# Values estimated by a neural network for possibly hypothetical materials (not first-principles results)

1. hexagonal Ca₃GaNa₃P₄ (space group No. 186), carriers: electrons: ML-HSE06 with spin-orbit coupling where it matters, over all directions CBM effective mass 0.37 m_e
2. monoclinic Hf₂Nb₂O₁₂Se (space group No. 9): ML-r²SCAN CBM effective mass 2.8 m_e
3. RbLi2(OH)3 (space group P21/m): ML-r²SCAN CBM effective mass 0.52 m_e
4. K4SnBr6 (space group R-3c): ML-r2SCAN+rVV10 CBM effective mass 1.54 m_e
5. monoclinic Be₃K₄O₅ (space group No. 15): ML-r²SCAN CBM effective mass 0.51 m_e
6. chloraluminite (AlCl₃·6H₂O): ML-r2SCAN+rVV10 CBM effective mass 0.46 m_e
7. Na5MoO5 (space group C2/m): ML-r²SCAN CBM effective mass 3.4 m_e
8. monoclinic GaLiS₄Sr₂ (space group No. 11): ML-r2SCAN+rVV10 CBM effective mass 0.48 m_e
9. AlIn2CuGeF10 (space group P-1): ML-r²SCAN CBM effective mass 1.04 m_e
10. monoclinic AgBr₄CsFe (space group No. 11): ML-r2SCAN+U+rVV10 CBM effective mass 10.1 m_e
11. tetragonal Ag₂BaO₄Si (space group No. 121): ML-r²SCAN CBM effective mass 0.39 m_e
12. hexagonal CaClErO₂ (space group No. 193): ML-r²SCAN CBM effective mass 0.55 m_e
13. Rb2Cu4Sc4S9 (space group C2/m): ML-r²SCAN CBM effective mass 0.94 m_e
14. K2NpW3O12 (space group R-3m): ML-r²SCAN CBM effective mass 1.06 m_e
15. triclinic C₁₁H₁₁I₂N₃O₃ (space group No. 2): ML-r2SCAN+rVV10 CBM effective mass 6.0 m_e
16. tetragonal IK₂N₃ (space group No. 127): ML-r²SCAN CBM effective mass 0.71 m_e
17. Ba5P2O2 (space group Fmmm): ML-r²SCAN CBM effective mass 0.45 m_e
18. monoclinic La₂O₇Si₂ (space group No. 14): ML-r2SCAN+rVV10 CBM effective mass 3.8 m_e
19. monoclinic C₁₇H₁₄CuN₅S (space group No. 10): ML-r2SCAN+rVV10 CBM effective mass 4.6 m_e
20. CaMn(SeO4)2 (space group R-3): ML-r2SCAN+U CBM effective mass 0.51 m_e
21. monoclinic AgAl₂Ge₆H₃O₄ (space group No. 9): ML-r2SCAN+rVV10 CBM effective mass 0.57 m_e
22. tetragonal AlAuSe₂ (space group No. 113): ML-r2SCAN+rVV10 CBM effective mass 0.44 m_e
23. tetragonal F₆MnZn₂ (space group No. 87): ML-r2SCAN+rVV10 CBM effective mass 0.50 m_e
24. triclinic C₁₅H₁₁Cl₂NOS (space group No. 2): ML-r2SCAN+rVV10 CBM effective mass 6.8 m_e